Predictions of a model fitted to DFT for possibly hypothetical materials (not first-principles results)

Task: estimate the ML-r²SCAN+rVV10 with HSE06 band edges result for cubic TiC(100)/orthorhombic Sb2S3(100) (remark: this method failed a lab check).
Answer: Ec − EF at the interface 0.67 eV